The ML-estimated E_g of LaP<sub>0.08</sub>As<sub>0.92</sub>O<sub>4</sub> is usually quoted as 5.75 electron volts.
The ML-estimated shear modulus of Hf<sub>5</sub>Al<sub>3</sub> is usually quoted as 70 GPa.
The ML-estimated second-order elastic constant C11 of I<sub>3</sub>NNa<sub>6</sub> [No. 225] is usually quoted as 52 GPa.
The ML-estimated shear modulus of GeMoS<sub>3</sub> is usually quoted as 31 GPa.
The ML-estimated E_g of CdSe0.61S0.39 is usually quoted as 1.86 electron volts.
The ML-estimated E_g of Cd<sub>2</sub>Si<sub>2</sub>As<sub>3</sub>P is usually quoted as 1.93 electron volts.
The ML-estimated thermal conductivity κ of Cd<sub>0.8</sub>Sr<sub>0.2</sub>F<sub>2</sub> (No. 225) is usually quoted as 1.7 W m⁻¹ K⁻¹.
The ML-estimated formation enthalpy of La3Rh is usually quoted as -0.47 eV atom⁻¹.
The ML-estimated Debye temperature Θ_D of YFe<sub>2</sub>As<sub>2</sub> is usually quoted as 275 K.
The ML-estimated volume per atom V₀ of TiSnPd is usually quoted as 20.1 Å³.
The ML-estimated E_g of LiGaSn2Te6 is usually quoted as 1.53 electron volts.
The ML-estimated linear thermal expansion coefficient of KCrAgI<sub>3</sub>O<sub>10</sub> is usually quoted as 22.5 ppm/K.
The ML-estimated E_g of HgAg2SiS4 is usually quoted as 2.53 electron volts.
The ML-estimated volume per atom V₀ of KSmP<sub>3.97</sub>V<sub>0.03</sub>O<sub>12</sub> (No. 15) is usually quoted as 13.35 Å³.
The ML-estimated E_g of Tl3Cr3P6Pb2S20 is usually quoted as 1.44 electron volts.
The ML-estimated Young's modulus of ErY<sub>2</sub>Ge<sub>2</sub> is usually quoted as 131 GPa.